Estimates, from a fitted model

For each compound: ML-estimated Debye temperature [K]; ML-estimated formation enthalpy [eV/atom]; ML-estimated volume modulus [GPa]; ML-estimated room-temperature thermal conductivity [W/m·K]
EuMnSb2: 206 -0.71 39.0 5.4
Nb20.4Ru5.7Sn1.56Ge2.34: 378 -0.30 215 10.8
InCl3: 166 -1.4 13.4 1.69
Cs3LiEr3AlTe8: 148 -1.4 22.9 0.60
Yb4Sn: 159 -0.42 30.6 1.19
LuCo4Cu: 326 -0.18 142 22.2
BaP (I41md): 223 -1.2 37.2 1.67
MnCd3Pt (Cmmm): 205 -0.27 86 21.0